Estimated by a model fitted to DFT

Calculations on the Hf₂Ge(101) (I4/mcm)/Ti₂O₃(112̄0) (R3̄c) interface with surrogate r2SCAN+rVV10 yield a W_sep of 2.24 J/m2.
With surrogate r2SCAN+rVV10, we obtain for a film of Sr(001) on O-ended PdCoO₂(0001) (remark: this method has passed no lab check, and failed one on pairs that react) a W_sep of 4.45 J/m2.